Crystal & Space group & Case & Method & Remark & Result \\
\hline
Mg4YPb & Immm & (011) surface & ML-RPBE & - & DFT-RPBE adsorption energy E_ads of Cl -2.1 eV \\
amorphous 59.1ZrO2–27.3TiO2–13.6La2O3 (mol%) & - & - & ML-r2SCAN+rVV10 & a learned potential made the glass & density ρ 5.4 g cm⁻³ \\